| Compound | Method | Remark | Result |
|---|---|---|---|
| Fd-3m HfW2(111) on Pnma CaSnO3(001) | ML-r²SCAN+rVV10 | this method failed a lab check | work of separation 4.4 J/m² |
| glassy SnInGaOx (Sn:In:Ga = 53:30:17) | ML-r²SCAN+rVV10 | a learned potential made the glass | Young's modulus 122 GPa |